Approximate values: calculated results with some random noise added.

Going by approximate r²SCAN+rVV10 with HSE06 band edges, the electron barrier from Ga2AsP into Bi2TeO6 for Cmce Bi2TeO6(010) on P-4m2 Ga2AsP(001) [zincblende (100)] should be 0.00 eV.
Turning to the complex formed by a substitutional boron atom and a substitutional sulfur atom in diamond cubic Si, the approximate HSE (+1/0) charge transition level below the CBM amounts to 0.61 eV.
Here the segregation energy from bulk In0.25Ga0.75As for Mg incorporated on Ga or In sites at the In0.25Ga0.75As/GaAs(001) heterojunction interface (0.78×10¹⁴ per cm²) is given by approximate r²SCAN as 0.1 eV.
The approximate r²SCAN+rVV10 with HSE06 band edges prediction for the hole barrier from HfSe2 into Mo0.75W0.25S2 of the 2D heterostructure Mo0.75W0.25S2/HfSe2 (remark: this method failed a lab check: barrier for holes) is 0.9 eV.
The approximate HSE result for the migration barrier at least along [1 2 -1] of Vac_O-mediated F_O diffusion in LiO3Ta (R3c, rhombohedral, rhombohedral, q=+1) is 2.36 eV.
What does approximate r²SCAN+rVV10 with HSE06 band edges give for the hole barrier from In2Se3-oct into WSe2 of WSe2 on In2Se3-oct (remark: unreliable, as it has next to no gap; this method failed a lab check: barrier for holes)? -1.34 eV.
The approximate HSE functional places the ΔEm for migration in the (0 0 1) plane for N migration by the vacancy mechanism in WSe2 (P63/mmc, bulk 2H, on Se's site, paired with a vacancy of Se, charge +1) at 3.2 eV.
Approximate r²SCAN+rVV10 with HSE06 band edges predicts the electron barrier height for Pd(100) deposited on Cu2ZnGeTe4(001) (remark: this method failed a lab check: a barrier's change between two metals on one substrate) to be -0.15 eV.
Evaluating the electron barrier from AlGaAs2 into WSe2 for WSe2(0001) deposited on AlGaAs2(112) [zincblende (110)] with approximate r²SCAN+rVV10 with HSE06 band edges gives about 0.2 eV.
We report the approximate HSE06 + spin-orbit coupling hole barrier from In0.0625Ga0.9375As into In0.4375Ga0.5625As0.25P0.75 for the InGaAs (6.25% In)–In0.4375Ga0.5625As0.25P0.75 heterointerface, (110) orientation, at the in-plane lattice constant of AlAs0.9375Sb0.0625 as 0.32 eV.
The short answer is that the approximate HSE06 + spin-orbit coupling electron barrier from Ge into Hg0.0625Zn0.9375Se for the Ge–HgZnSe (6.25% Hg) heterointerface, (110) orientation, at the in-plane lattice constant of Ge (remark: this method failed a lab check: barrier for electrons) is about 0.08 eV.
This section concerns sample 1 of the contact of amorphous Ti0.50(Si,Ge)0.50 on Si0.5Ge0.5 with Ge replaced by Ga at plane 4, site 3 (2 Ge and 2 Si neighbours), whose ΔE_seg (bulk reference) in approximate r²SCAN (VASP, unrelaxed, k points: 2) is -0.1 eV.
